Surrogate-model predictions for real and hypothetical materials (not calculations).

| Crystal | Space group | Theory | Remark | Result |
|---|---|---|---|---|
| tetragonal LaZrAs2 | No. 141 | ML-r2SCAN | - | predicted band gap 0.0 eV |
| orthorhombic Mg3Ni2Ge3 | No. 63 | ML-r2SCAN | without LO-TO splitting | highest zone-center phonon 293 cm⁻¹ |